Surrogate-model predictions

Within estimated r²SCAN+rVV10, the FeNi$_3$ (110) [Pm-3m]/BaSnO$_3$ (100) [Pm-3m] interface (remark: this method failed a lab check: work of separation) is found to have an ideal work of separation (W$_{sep}$) of 2.26 J m⁻². the Rb$_2$O (110) [Fm-3m]/CuBr (110) [F-43m] interface was studied in estimated r²SCAN+rVV10, where its ideal work of separation (W$_{sep}$) equals 0.55 J m⁻². Fm-3m Co2MnGa(110) on P6/mmm BaAg5(0001) was studied in estimated r²SCAN+rVV10, where its ideal work of separation (W$_{sep}$) equals 2.34 J m⁻². the TaB$_2$ (10-11) [P6/mmm]/BaAgSb (11-20) [P6$_3$/mmc] interface was studied in estimated r²SCAN+rVV10 (remark: this method failed a lab check: work of separation), where its ideal work of separation (W$_{sep}$) equals 1.4 J m⁻².